Compound  Space group  Functional  in-plane electron effective mass m*ab [m₀]
Ba2IBrF2  P4mm  ML-r2SCAN+rVV10  0.46
strontium cobalt tantalum oxide Sr3CoTa2O9  P-3m1  ML-r2SCAN+U  0.81
YCrTeO6  P-31c  ML-r2SCAN+U  1.02
cesium gadolinium yttrium sulfide Cs2GdYS4  P-3m1  ML-r2SCAN+rVV10  0.54
LuSVO6  P-31c  ML-r2SCAN+U  5.0
potassium technetium oxide KTcO4  I41/a  ML-r²SCAN  2.81
cesium chromium gallium bromide Cs2CrGaBr6  R-3  ML-r2SCAN+rVV10  1.39
Ba2SbF  R-3m  ML-r2SCAN+rVV10  0.42
CoTiTeO6  P312  ML-r2SCAN+U  0.80
PbBi(CO3)F2  P63/m  ML-r2SCAN+U  1.52
CoInSeO6  P312  ML-r2SCAN+U  0.39
SrCa6O(AsO4)4  R-3m  ML-r²SCAN  0.49
strontium gallium niobium oxide Sr2GaNbO6  I4/m  ML-r2SCAN+U  2.45
CsIn4As3S2  P-4m2  ML-r2SCAN+rVV10  0.091
potassium sodium manganese chloride K3NaMnCl6  R-3c  ML-r2SCAN+U+rVV10  18.9
RbNaTl2Br8  R-3m  ML-r2SCAN+rVV10  0.53
Si11As4  P63/m  ML-r²SCAN  0.42
barium copper scandium oxide Ba2Cu3ScO6  P4/mmm  ML-r²SCAN  0.79
ordered MgTe0.5S0.5  P63/mmc  ML-r2SCAN+rVV10  0.31
Cs2PaI5F  P63  ML-r2SCAN+rVV10  20.9
cesium aluminum sulfide CsAlS2  R-3c  ML-r2SCAN+rVV10  0.72
manganese platinum molybdenum oxide MnPtMoO6  P42nm  ML-r2SCAN+U  1.36
BaCaCl4F16  I-4  ML-r2SCAN+rVV10  4.0
Ag3Sc3HfSe8  R-3m  ML-r²SCAN  0.82
radium titanium tantalum oxide Ra7Ti2Ta4O21  R-3m  ML-r²SCAN  1.47
(H5O2)2(TeO4)  P-421c  ML-r2SCAN+rVV10  0.74
Zr(HVO3)2  P-3m1  ML-r2SCAN+rVV10  1.20
niobium vanadium oxide Nb9VO25  I-4  ML-r²SCAN  2.86
LaGeSbO6  P312  ML-r²SCAN  0.48
Ba2CrPdW2Se6O6  P-3m1  ML-r²SCAN  1.56
Mg2SiO3H2  I4/m  ML-r²SCAN  0.57
calcium nitride CaN  P-62m  ML-r2SCAN+rVV10  2.53